Compound & Space group & Case & Theory & Remark & Result \\
\hline
AlPd$_{2}$Ge & Fm-3m & (110) surface plane & ML-RPBE & - & adsorption energy of OH by RPBE -0.39 eV \\
Sb & R-3m & isolated Mn impurity & ML-r2SCAN+rVV10 & - & heat of solution from its element 0.63 eV \\
amorphous As29Ba36Te18Se17 & - & - & ML-r2SCAN+rVV10 & a learned potential made the glass & density 5.13 g/cm³ \\
monolayer GeSe on Zr(0001) & - & - & ML-r2SCAN+rVV10 & - & unrelaxed work of separation 4.72 J/m² \\
Ba2Ru3O8 & C2/m & - & ML-r2SCAN+U & - & bulk modulus 112 GPa \\
Y$_{4}$SiPSe$_{2}$ & P2/m & (010) surface plane & ML-r2SCAN+D4 & - & surface energy 0.84 J/m² \\
BiMgVO5 & P21/c & Ga on V's site & ML-r2SCAN with HSE06 band edges & further charges may be stable & transition level above valence band (+1/0) 0.94 eV \\
SeMg$_{6}$Zn$_{4}$ & P-6m2 & - & ML-DFT-r2SCAN & - & predicted band gap 0.00 eV \\
tin monosulfide (100) [Pnma] on a zirconia(110) [Fm-3m] substrate, fit 3 & - & - & ML-r2SCAN+rVV10 & this method failed a lab check & work of separation 0.76 J/m² \\
Sr$_{2}$EuCu$_{2}$Ag$_{2}$P$_{4}$ & F222 & - & ML-DFT-r2SCAN & - & bulk modulus 73 GPa \\
HfB$_{4}$O$_{8}$ & Pba2 & - & ML-DFT-r2SCAN & - & formation energy -2.84 eV per atom \\
ruthenium(10-11)/1L platinum diselenide junction & - & - & ML-r2SCAN+rVV10 & - & unrelaxed work of separation 2.15 J/m² \\
Ca$_{8}$La$_{9}$Sc$_{3}$P$_{16}$Ir$_{3}$Ru & P-1 & - & ML-DFT-r2SCAN & - & plasma frequency 1.21 eV \\
Ni$_{2}$MgO$_{3}$ & Imm2 & O$_{\mathrm{i}}$ & ML-r2SCAN with HSE06 band edges & further charges may be stable & transition level above valence band (0/-1) 2.53 eV \\
Ti4CeC5 & I4/m & - & ML-DFT-PBEsol & - & shear modulus 144 GPa \\
magnesium fluoride (110) [P4$_{2}$/mnm] on a Ti$_{2}$GaC(0001) [P6$_{3}$/mmc] substrate & - & - & ML-r2SCAN+rVV10 & this method failed a lab check & work of separation 1.61 J/m² \\